ML estimates for possibly hypothetical materials (not simulated directly)

When Ca3C3Te in P3m1 is calculated with ML-r²SCAN shifted to the HSE06 gap, the direct absorption at 589 nm is 0.1 per μm. We ran ML-r2SCAN meta-GGA on TaZrPrO6 in P63 and found that its distance to the next conduction band is 0.03 eV. We ran ML-r2SCAN meta-GGA on Ca2AuGa7 in P4mm and found that its mean sound speed is 2.32 km/s. When Mg2NaKAs2 in P4mm is calculated with ML-r²SCAN + SOC, the conduction spin splitting is 0.0 meV. We ran ML-r²SCAN+rVV10 and r²SCAN on RhLuCl6 in P63mc and found that its electron polaron mass is 8.0 m_e. We ran ML-r²SCAN+rVV10 on VNaFrS3 in C2/m and found that its distance to the next conduction band is 0.27 eV. We ran ML-r2SCAN meta-GGA on IrNi3 in Pm-3m and found that its spin polarisation of current is 17 %. When ZnCu2PdY4 in R-3m is calculated with ML-r2SCAN meta-GGA, the colour CIELAB (L*) is 70.5. We ran ML-r2SCAN meta-GGA on In14MgGe in Amm2 and found that its interband ε2 (2 eV) is 16.8. When In2CrHfO8 in Cmmm is calculated with ML-r²SCAN and HSE06, the highest polar longitudinal frequency is 788 cm-1. We ran ML-r2SCAN meta-GGA on Hf4Sc2Mn2Be2W in P-1 and found that its interband ε2 (1.5 eV) is 27.9. We ran ML-r²SCAN+rVV10 shifted to the HSE06 gap on ThAgRbS3 in Cmcm and found that its refractive index at 589 nm is 2.41. We ran ML-r²SCAN + SOC on ThSrAs2 in R-3m and found that its valence spin splitting is 0.00 meV. We ran ML-r²SCAN+rVV10 on NaGe4Se8 in R-3m and found that its unscreened plasma energy of free electrons is 2.28 eV. When a S-for-Te substitution in SnAg2Te2Se in Cmc21 is calculated with ML-HSE06 hybrid DFT (remark: further charges may be stable), the transition level below conduction band (0/-1) is 0.01 eV. We ran ML-r²SCAN+U on Mn5CaSr4O15 in R3 and found that its hydrostatic bulk modulus is 178 GPa. When Cu6CdMg2GeTe5Se3 in I222 is calculated with ML-r²SCAN+rVV10, the vibrational free energy (600 K) is -195 meV/atom. We ran ML-r²SCAN+rVV10 and r²SCAN on ScSbSe3 in R3m and found that its largest longitudinal d is 32.7 pC/N. When Au2FeTe in P-6m2 is calculated with ML-r2SCAN meta-GGA, the size of the spin polarisation at Fermi level is 0.0 %. We ran ML-r²SCAN+rVV10 on Au8P3OTe4 in R-3m and found that its lowest plasmon is 13.3 eV. We ran ML-r2SCAN meta-GGA on NiPtO3 in R3c and found that its elastic constant (C44) is 104.4 GPa. When Mg2MnSc3S8 in R-3m is calculated with ML-r2SCAN meta-GGA, the zero point energy is 41.1 meV/atom. We ran ML-r2SCAN meta-GGA on NiNa3S2 in R-3c (at a temperature of 300 K) and found that its tunnelling percent of conductivity is 13.3. When Sc2Al2Bi5Sb5Ir6 in Ibam is calculated with ML-r2SCAN meta-GGA, the log moment slope with log volume is 2.21. We ran ML-r²SCAN + SOC on ZnK2FrH5 in I4/mcm and found that its valence spin splitting coefficient α is 0.0000 eV Å. We ran ML-r2SCAN meta-GGA on InAg2GeS5 in Cmc21 and found that its rms Fermi velocity is 2.25 ×10⁵ m/s. We ran ML-r2SCAN meta-GGA on Pt2MgLa in R-3m and found that its mean interband ε2 from 800 to 2500 nm is 30.8. When Y3SbO3 in C2/m is calculated with ML-r2SCAN meta-GGA, the refractive index is 2.81. When ZnBe2BaTe2S2 in P-1 is calculated with ML-r2SCAN meta-GGA, the Poisson ratio is 0.268. We ran ML-r2SCAN meta-GGA on MoLi2Te4O12 in C2/c and found that its estimated least direct gap slope with log volume is 2.21 eV. We ran ML-r2SCAN meta-GGA on Cd2Cu3Ba in Cmcm and found that its interband ε2 (0.75 eV) is 58. When Heusler SnNi2Li is calculated with ML-r²SCAN+rVV10, the density is 7.96 g/cm³.